Crystal; Symmetry; Theory; Remark; Result
non-crystalline Te₄₉Si₃₆Ge₁₅; -; ML-r2SCAN+rVV10; a learned potential made the glass; density ρ 4.39 g/cm^3
MgAl₄Co₅; R3̄m; ML-r2SCAN+rVV10; -; K_0 159 GPa